## monoclinic lanthanum tin telluride (La2Sn3Te6) (C2/m)
ML-r2SCAN+rVV10 results
bulk modulus: 36.4 GPa

## monoclinic Ti4Sn2MoS3O10 (P21/m)
ML-r2SCAN results
bulk modulus: 46.4 GPa